These calculated values have been blurred a little, so none is exact

Task: estimate the approximate HSE06 result for Li on the Al sublattice next to the Y-on-Al substitution in wurtzite AlN.
Answer: charge-neutral pair binding energy 0.39 eV

Task: estimate the approximate HSE06 result for substitutional Si on the Ga site immediately neighbouring S occupying one O site in β-Ga2O3 (remark: S_O–Si_Ga(+7) may not be converged; S_O–Si_Ga(+5) has rearranged away from the named sites; S_O–Si_Ga(+5) may not be converged; the host may rearrange around S_O–Si_Ga(+5); the host may rearrange around S_O–Si_Ga(+7)).
Answer: energy of the +7/+5 transition above the valence band top 1.18 eV

Q: What does approximate HSE06 give for a missing Si atom beside a F_O substitution in zircon-type HfSiO4 (remark: the host may rearrange around F_O–v_Si(+2); a lower state of F_O–v_Si(+2) may be missing; F_O–v_Si can rearrange into a lower defect; v_Si(+1) can rearrange into a lower defect; the host may rearrange around v_Si(+1); v_Si can rearrange into a lower defect)?
A: The binding energy for F_O(+1) + v_Si(+1) → F_O–v_Si(+2) is 3.7 eV.

Q: What does approximate HSE06 give for aluminum on the scandium site paired with a vacant oxygen site in cubic Sc2O3 [Ia-3]?
A: The reaction energy gain for Al_Sc(0) + v_O(+2) → Al_Sc–v_O(+2) is 0.68 eV.

Q: What does approximate HSE06 give for the Ti-on-Al substitution adjacent to Si on the Al sublattice in α-Al2O3?
A: The binding energy for Si_Al(+1) + Ti_Al(0) → Si_Al–Ti_Al(+1) is 0.03 eV.

Task: estimate the approximate HSE06 result for a Bi atom occupying a Ge site next to a Sn_Ge substitution in germanium.
Answer: complex binding energy with E_F at the valence band's top -0.01 eV

Q: What does approximate r2SCAN give for Mg atom at an interstitial site in charge state +2 in In0.5Ga0.5As, with In and Ga in alternate (001) planes (the real alloy is mostly random)?
A: The migration energy (within the (0 0 1) plane) is 0.9 eV.

Task: estimate the approximate HSE06 result for a nearest-neighbor pair of a V_Zr vacancy and a W_Hf substitution in Hf0.5Zr0.5O2 in hafnia's polar orthorhombic form, with Hf and Zr in alternate (001) planes (remark: a level of W_Hf–v_Zr may be missing).
Answer: location of ε(0/-2) above the valence band edge 2.05 eV

Q: What does approximate HSE06 give for Ca on Y's site next to Ca on Y's site in bixbyite Y2O3 (remark: the host may rearrange around Ca_Y–Ca_Y(+1); the host may rearrange around Ca_Y(+1))?
A: The energy released by the reaction Ca_Y(0) + Ca_Y(+1) → Ca_Y–Ca_Y(+1) is 0.64 eV.

Task: estimate the approximate HSE06 result for one Ti atom in place of a host Hf atom next to an empty O lattice site in monoclinic HfO2 [P21/c].
Answer: association energy for Ti_Hf(-2) + v_O(0) → Ti_Hf–v_O(-2) 0.22 eV

Task: estimate the approximate HSE06 result for the C_Si-Ge_Si complex in 4H-SiC.
Answer: pair binding energy for a Fermi level at the valence band's top -0.02 eV

Q: What does approximate HSE06 give for Zn in interstitial configuration carrying total charge +2 in BeO [P63mc] (wurtzite)?
A: The migration energy (within the (0 0 1) plane) is 1.24 eV.

Task: estimate the approximate HSE06 result for substitutional strontium on the lanthanum sublattice next to zirconium at a lanthanum site in A-type La2O3 (remark: the host may rearrange around Sr_La–Zr_La(+1)).
Answer: charge-conserving binding energy for Sr_La(0) + Zr_La(+1) → Sr_La–Zr_La(+1) 0.41 eV

Task: estimate the approximate HSE06 result for the Sb_Si-F_i complex in zinc-blende SiGe [F-43m] (an ordered alloy) (remark: F_i can rearrange into a lower defect).
Answer: reaction energy gain for Sb_Si(+1) + F_i(-1) → Sb_Si–F_i(0) 0.49 eV

Task: estimate the approximate HSE06 result for a complex of an In_Ga substitution and interstitial F in wurtzite GaN (remark: In_Ga–F_i(+1) is lower with its parts further apart; In_Ga–F_i can rearrange into a lower defect; the host may rearrange around In_Ga–F_i(+1); F_i can rearrange into a lower defect).
Answer: fixed-charge binding energy (q = +1) 0.12 eV

Q: What does approximate HSE06 give for the C_S-Mo_W pair in tungstenite (WS2) [P63/mmc]?
A: The neutral binding energy is 0.31 eV.